{"formula": "I4/mmm Ca2ZnN2(001) on Fm-3m ZrO2(111)", "xc": "ML-r²SCAN+rVV10", "remark": "this method failed a lab check", "work of separation [J/m²]": 0.7}
{"formula": "RbIO3 (11-20) (R3m) on a PtGe (011) (Pnma) substrate", "xc": "ML-r²SCAN+rVV10", "remark": "this method failed a lab check", "work of separation [J/m²]": 0.6}
{"formula": "KrF2 (101) (I4/mmm) on a BiCuS2 (100) (Pnma) substrate", "xc": "ML-r²SCAN+rVV10", "remark": "this method failed a lab check", "work of separation [J/m²]": 1.3}
{"formula": "ScNiSb (100) (F-43m) on a MgF2 (100) (P42/mnm) substrate, fit 3", "xc": "ML-r²SCAN+rVV10", "remark": "this method failed a lab check", "work of separation [J/m²]": 0.7}
{"formula": "BaS (100) (Fm-3m) on a Pd2Si (11-21) (P-62m) substrate", "xc": "ML-r²SCAN+rVV10", "remark": "this method failed a lab check", "work of separation [J/m²]": 1.0}
{"formula": "NbP (101) (I41md) on a NaBr (110) (Fm-3m) substrate", "xc": "ML-r²SCAN+rVV10", "remark": "this method failed a lab check", "work of separation [J/m²]": 0.7}
{"formula": "P (010) (Cmce) on an AgInO2 (01-12) (R-3m) substrate", "xc": "ML-r²SCAN+rVV10", "remark": "this method failed a lab check", "work of separation [J/m²]": 0.5}
{"formula": "HfGe2 (021) (Cmcm) on a CaS (100) (Fm-3m) substrate", "xc": "ML-r²SCAN+rVV10", "remark": "this method failed a lab check", "work of separation [J/m²]": 0.5}
{"formula": "Na2S (110) (Fm-3m) on a BaAgP (0001) (P63/mmc) substrate", "xc": "ML-r²SCAN+rVV10", "remark": "this method failed a lab check", "work of separation [J/m²]": 0.6}
{"formula": "NiB (010) (Cmcm) on a SiSe2 (010) (Ibam) substrate", "xc": "ML-r²SCAN+rVV10", "remark": "this method failed a lab check", "work of separation [J/m²]": 0.4}
{"formula": "TeO2 (101) (P41212) on a Gd2BiO2 (001) (I4/mmm) substrate, fit 3", "xc": "ML-r²SCAN+rVV10", "remark": "this method failed a lab check", "work of separation [J/m²]": 3.1}
{"formula": "Sb (0001) (R-3m) on a Rb2O (111) (Fm-3m) substrate", "xc": "ML-r²SCAN+rVV10", "remark": "this method failed a lab check", "work of separation [J/m²]": 0.3}
{"formula": "WS2 (0001) (P63/mmc) on a LaGa2 (0001) (P6/mmm) substrate", "xc": "ML-r²SCAN+rVV10", "remark": "this method failed a lab check", "work of separation [J/m²]": 1.5}
{"formula": "Zr2Se (110) (Pnnm) on an Au (100) (Fm-3m) substrate, fit 4", "xc": "ML-r²SCAN+rVV10", "remark": "this method failed a lab check", "work of separation [J/m²]": 3.5}
{"formula": "YGe (010) (Cmcm) on a Ca2GeO4 (100) (Pnma) substrate", "xc": "ML-r²SCAN+rVV10", "remark": "this method failed a lab check", "work of separation [J/m²]": 1.2}
{"formula": "Pm-3m ScF3(110) on Pnma YF3(111)", "xc": "ML-r²SCAN+rVV10", "remark": "this method failed a lab check", "work of separation [J/m²]": 1.4}
{"formula": "KTaO3 (110) (Pm-3m) on a BaSb2O6 (11-20) (P-31m) substrate", "xc": "ML-r²SCAN+rVV10", "remark": "this method failed a lab check", "work of separation [J/m²]": 1.6}
{"formula": "LuIr2 (110) (Fd-3m) on a BaNb2O6 (001) (C2221) substrate", "xc": "ML-r²SCAN+rVV10", "remark": "this method failed a lab check", "work of separation [J/m²]": 2.3}
{"formula": "Ba2PbO4 (112) (I4/mmm) on a HfSe3 (101) (P21/m) substrate, fit 2", "xc": "ML-r²SCAN+rVV10", "remark": "this method failed a lab check", "work of separation [J/m²]": 1.0}
{"formula": "ErAs (100) (Fm-3m) on a ScPdSb (110) (F-43m) substrate", "xc": "ML-r²SCAN+rVV10", "remark": "this method failed a lab check", "work of separation [J/m²]": 1.3}
{"formula": "La10Si8O3 (10-10) (P6/mmm) on a TmIn3 (100) (Pm-3m) substrate, fit 4", "xc": "ML-r²SCAN+rVV10", "remark": "this method failed a lab check", "work of separation [J/m²]": 1.8}
{"formula": "Ni3Sn4 (001) (C2/m) on a LiTl (100) (Pm-3m) substrate", "xc": "ML-r²SCAN+rVV10", "remark": "this method failed a lab check", "work of separation [J/m²]": 1.5}
{"formula": "R3c LiTaO3(11-20) on Fm-3m ScS(100)", "xc": "ML-r²SCAN+rVV10", "remark": "this method failed a lab check", "work of separation [J/m²]": 1.6}
{"formula": "KN3 (001) (I4/mcm) on a CaMg2Sb2 (0001) (P-3m1) substrate, fit 2", "xc": "ML-r²SCAN+rVV10", "remark": "this method failed a lab check", "work of separation [J/m²]": 0.5}
{"formula": "InP (110) (F-43m) on a SrTiO3 (110) (Pm-3m) substrate", "xc": "ML-r²SCAN+rVV10", "remark": "this method failed a lab check", "work of separation [J/m²]": 1.0}
{"formula": "VB (010) (Cmcm) on a MgAg (110) (Pm-3m) substrate", "xc": "ML-r²SCAN+rVV10", "remark": "this method failed a lab check", "work of separation [J/m²]": 2.8}
{"formula": "Zr2Ni (101) (I4/mcm) on a ZrMo2 (111) (Fd-3m) substrate", "xc": "ML-r²SCAN+rVV10", "remark": "this method failed a lab check", "work of separation [J/m²]": 5.2}
{"formula": "ZrH2 (101) (I4/mmm) on a C (110) (Fd-3m) substrate, fit 2", "xc": "ML-r²SCAN+rVV10", "remark": "this method failed a lab check", "work of separation [J/m²]": 3.6}
{"formula": "TaN (10-10) (P-6m2) on a BaZnO2 (10-10) (P3121) substrate", "xc": "ML-r²SCAN+rVV10", "remark": "this method failed a lab check", "work of separation [J/m²]": 1.6}
{"formula": "TiN (100) (Fm-3m) on a Sb2S3 (100) (Pnma) substrate", "xc": "ML-r²SCAN+rVV10", "remark": "this method failed a lab check", "work of separation [J/m²]": 0.7}
{"formula": "BiGaO3 (001) (Pcca) on a GdTaO4 (010) (P2/c) substrate", "xc": "ML-r²SCAN+rVV10", "remark": "this method failed a lab check", "work of separation [J/m²]": 1.2}
{"formula": "Fm-3m Ni(111) on R-3c TeO3(0001)", "xc": "ML-r²SCAN+rVV10", "remark": "this method failed a lab check", "work of separation [J/m²]": 3.8}